Task: estimate the ML-r²SCAN+rVV10 result for Ca3Mg2Zn3F16 (I41/amd) (remark: without LO-TO splitting).
Answer: ω$_{max}$(Γ) 552 cm^-1

Task: estimate the ML-r2SCAN result for strontium holmium plutonium nitride (Sr$_{2}$HoPuN$_{6}$) (#14) (remark: without LO-TO splitting).
Answer: ω$_{max}$(Γ) 974 cm^-1